Wherever a method is named below, the value is a machine-learned estimate of what it would give, not a calculation or measurement. Some random noise has been added.

The estimated r2SCAN value of the relaxed work of separation (cost per unit area of detaching the film, with the impurity on the more favourable face) for TiN(001) in contact with BaO-ended BaTiO3(001) (cubic perovskite structure) across an interface containing an amount of C equivalent to 0.39 ML (remark: not checked against measurements) is about 0.2 J/m².
With estimated r2SCAN+rVV10, the work of adhesion (energy per area to part the interface into relaxed surfaces, leaving the impurity where the energy is lower) for PdCoO2(01-12) (delafossite structure) covered first with 7.3e14 C atoms per square centimetre and then with Ni(001) (remark: this method has passed no lab check, and failed one on pairs that react) is 1.8 J/m2.
In the case of a film of Ag(111) on Ca-ended orthorhombic perovskite-type CaSnO3(010) with N at a coverage of 0.38 ML at the interface (remark: this method failed a lab check: a work of adhesion's change between two substrates), the relaxed work of adhesion from estimated r2SCAN+rVV10 is about 0.46 J/m2.
Note that the estimated r2SCAN+rVV10 relaxed interfacial work of separation for α-cristobalite-type SiO2(101) covered first with F at an areal density of 3.7 nm^-2 and then with In(101) (remark: this method failed a lab check: a work of adhesion's change between two substrates) is about 0.4 J/m².
For the separation energy per unit area (after relaxation, impurity kept on the side that minimizes the energy) for the K(110)/wurtzite-type GaN(10-10) junction incorporating 1.3e15 P atoms per square centimetre (remark: not checked against measurements), the estimated r2SCAN value is 1.08 J/m2.
The work of separation after relaxation that estimated r2SCAN+rVV10 assigns to Cr(110)/MgO(110) (rock salt structure) with 0.50 ML of N between film and substrate (remark: this method failed a lab check: a work of adhesion's change between two substrates) is about 1.52 J/m2.
Method: estimated r2SCAN; property: relaxed adhesion energy (work per area to split the interface, minimized over which surface keeps the impurity); structure: the Rh(001)/In2O3(110) (bixbyite structure) interface after the addition of a sheet density of 9.6e14 S atoms per cm² (remark: not checked against measurements); value: 0.2 J/m2.
